ML-r2SCAN+rVV10 with HSE06 band edges predicts that P4/nmm LaSF(001) on I-42d CuGaSe2(110) has a valence-band offset (LaSF minus CuGaSe2) of -1.83 eV.